Estimates from a network trained on simulations for possibly hypothetical materials

Within ML-r2SCAN with hybrid band edges, a-Ge0.7Zn0.3O1.7 on a Si substrate (remark: a learned potential made the glass; this method failed a lab check) is found to have a conduction band offset (Ge0.7Zn0.3O1.7 minus Si) of 0.04 eV.

Within ML-r2SCAN with hybrid band edges, amorphous Be0.7Zr0.3O1.3 on monolayer MoS2 (remark: a learned potential made the glass; this method failed a lab check) is found to have a conduction band offset (Be0.7Zr0.3O1.3 minus MoS2) of 2.80 eV.

Within ML-r2SCAN with hybrid band edges, a-CaZrO3 on an InSb substrate (remark: a learned potential made the glass; this method failed a lab check) is found to have a conduction band offset (CaZrO3 minus InSb) of 3.15 eV.

Within ML-r2SCAN with hybrid band edges, a-Hf0.9Be0.1O1.9 on a GaN substrate (remark: a learned potential made the glass; this method failed a lab check) is found to have a conduction band offset (Hf0.9Be0.1O1.9 minus GaN) of 1.93 eV.

Within ML-r2SCAN with hybrid band edges, a-Y0.9Lu0.1O1.5 on a GaAs substrate (remark: a learned potential made the glass; this method failed a lab check) is found to have a conduction band offset (Y0.9Lu0.1O1.5 minus GaAs) of 1.72 eV.

Within ML-r2SCAN with hybrid band edges, a-Al0.8Ga0.2O1.5 on a GaN substrate (remark: a learned potential made the glass; this method failed a lab check) is found to have a conduction band offset (Al0.8Ga0.2O1.5 minus GaN) of 1.98 eV.

Within ML-r2SCAN with hybrid band edges, a-SiO0.8N0.8 on a Ge7Sn substrate (remark: a learned potential made the glass; this method failed a lab check) is found to have a conduction band offset (Si1O0.8N0.8 minus Ge7Sn) of 3.75 eV.

Within ML-r2SCAN with hybrid band edges, amorphous Ta0.8Dy0.2O2.3 on 4H-SiC (remark: a learned potential made the glass; this method failed a lab check; 4f levels left out) is found to have a conduction band offset (Ta0.8Dy0.2O2.3 minus 4H-SiC) of 0.34 eV.

a-La0.5Be0.5O1.07N0.12 on a GaN substrate was studied in ML-r2SCAN with hybrid band edges (remark: a learned potential made the glass; this method failed a lab check), where its conduction band offset (La0.5Be0.5O1.07N0.12 minus GaN) equals 1.64 eV.

amorphous Si1O0.44N1.04 on monolayer WSe2 was studied in ML-r2SCAN with hybrid band edges (remark: a learned potential made the glass; this method failed a lab check), where its conduction band offset (Si1O0.44N1.04 minus WSe2) equals 1.57 eV.

Within ML-r2SCAN with hybrid band edges, a-La0.9In0.1O1.5 on a GaN substrate (remark: a learned potential made the glass; this method failed a lab check) is found to have a conduction band offset (La0.9In0.1O1.5 minus GaN) of 1.24 eV.

Within ML-r2SCAN with hybrid band edges, amorphous Ni0.9Zr0.1O1.1 on 4H-SiC (remark: a learned potential made the glass; this method failed a lab check) is found to have a conduction band offset (Ni0.9Zr0.1O1.1 minus 4H-SiC) of 0.22 eV.

a-Al0.8Sm0.2O1.09N0.27 on a GaN substrate was studied in ML-r2SCAN with hybrid band edges (remark: a learned potential made the glass; this method failed a lab check; 4f levels left out), where its conduction band offset (Al0.8Sm0.2O1.09N0.27 minus GaN) equals 1.90 eV.

Within ML-r2SCAN with hybrid band edges, a-Hf0.6Sm0.4O1.8 on a GaAs substrate (remark: a learned potential made the glass; this method failed a lab check; 4f levels left out) is found to have a conduction band offset (Hf0.6Sm0.4O1.8 minus GaAs) of 2.03 eV.

Within ML-r2SCAN with hybrid band edges, a-Ti0.7Pr0.3O1.59P0.18 on a GaN substrate (remark: a learned potential made the glass; this method failed a lab check; 4f levels left out) is found to have a conduction band offset (Ti0.7Pr0.3O1.59P0.18 minus GaN) of 1.13 eV.

Within ML-r2SCAN with hybrid band edges, a-Hf2Sc2O7 on an InP substrate (remark: a learned potential made the glass; this method failed a lab check) is found to have a conduction band offset (Hf2Sc2O7 minus InP) of 2.64 eV.

a-Tb0.8Si0.2O1.6 on a GaN substrate was studied in ML-r2SCAN with hybrid band edges (remark: a learned potential made the glass; this method failed a lab check; 4f levels left out), where its conduction band offset (Tb0.8Si0.2O1.6 minus GaN) equals 1.95 eV.

Within ML-r2SCAN with hybrid band edges, a-Zr0.9La0.1O1.95 on a 4H-SiC substrate (remark: a learned potential made the glass; this method failed a lab check) is found to have a conduction band offset (Zr0.9La0.1O1.95 minus 4H-SiC) of 0.30 eV.

Within ML-r2SCAN with hybrid band edges, amorphous Dy0.7Y0.3O1.5 on 4H-SiC (remark: a learned potential made the glass; this method failed a lab check; 4f levels left out) is found to have a conduction band offset (Dy0.7Y0.3O1.5 minus 4H-SiC) of -0.22 eV.

a-Al0.9Zr0.1O0.94N0.4 on a GaN substrate was studied in ML-r2SCAN with hybrid band edges (remark: a learned potential made the glass; this method failed a lab check), where its conduction band offset (Al0.9Zr0.1O0.94N0.4 minus GaN) equals 1.90 eV.

Within ML-r2SCAN with hybrid band edges, a-Si0.6Hf0.4O1.45P0.36 on a 1L-WS2 substrate (remark: a learned potential made the glass; this method failed a lab check) is found to have a conduction band offset (Si0.6Hf0.4O1.45P0.36 minus WS2) of 1.87 eV.

Within ML-r2SCAN with hybrid band edges, amorphous Al0.7Ca0.3O1.35 on GaN (remark: a learned potential made the glass; this method failed a lab check) is found to have a conduction band offset (Al0.7Ca0.3O1.35 minus GaN) of 2.23 eV.

Within ML-r2SCAN with hybrid band edges, a-Nb0.8Al0.2O2.3 on a GaN substrate (remark: a learned potential made the glass; this method failed a lab check) is found to have a conduction band offset (Nb0.8Al0.2O2.3 minus GaN) of 0.95 eV.

a-GaPO4 on a 1L-WS2 substrate was studied in ML-r2SCAN with hybrid band edges (remark: a learned potential made the glass; this method failed a lab check), where its conduction band offset (GaPO4 minus WS2) equals 1.19 eV.

a-Ti0.7Ga0.3O1.85 on an InAs substrate was studied in ML-r2SCAN with hybrid band edges (remark: a learned potential made the glass; this method failed a lab check), where its conduction band offset (Ti0.7Ga0.3O1.85 minus InAs) equals 2.19 eV.

Within ML-r2SCAN with hybrid band edges, a-Nd0.7Dy0.3O1.5 on a GaAs substrate (remark: a learned potential made the glass; this method failed a lab check; 4f levels left out) is found to have a conduction band offset (Nd0.7Dy0.3O1.5 minus GaAs) of 1.72 eV.

a-Pr0.9Hf0.1O1.55 on an InGaAs2 substrate was studied in ML-r2SCAN with hybrid band edges (remark: a learned potential made the glass; this method failed a lab check; 4f levels left out), where its conduction band offset (Pr0.9Hf0.1O1.55 minus InGaAs2) equals 2.62 eV.

a-B0.8Ta0.2O1.7 on a 4H-SiC substrate was studied in ML-r2SCAN with hybrid band edges (remark: a learned potential made the glass; this method failed a lab check), where its conduction band offset (B0.8Ta0.2O1.7 minus 4H-SiC) equals 1.57 eV.

Within ML-r2SCAN with hybrid band edges, a-Lu0.7Ta0.3O1.8 on a 4H-SiC substrate (remark: a learned potential made the glass; this method failed a lab check) is found to have a conduction band offset (Lu0.7Ta0.3O1.8 minus 4H-SiC) of 0.38 eV.

Within ML-r2SCAN with hybrid band edges, a-Sn0.8Mg0.2O1.8 on a Ge substrate (remark: a learned potential made the glass; this method failed a lab check) is found to have a conduction band offset (Sn0.8Mg0.2O1.8 minus Ge) of -0.36 eV.

amorphous Zr0.6Ga0.4O1.8 on In2AsP was studied in ML-r2SCAN with hybrid band edges (remark: a learned potential made the glass; this method failed a lab check), where its conduction band offset (Zr0.6Ga0.4O1.8 minus In2AsP) equals 2.38 eV.

a-Y0.6Si0.4O1.7 on an InP substrate was studied in ML-r2SCAN with hybrid band edges (remark: a learned potential made the glass; this method failed a lab check), where its conduction band offset (Y0.6Si0.4O1.7 minus InP) equals 3.12 eV.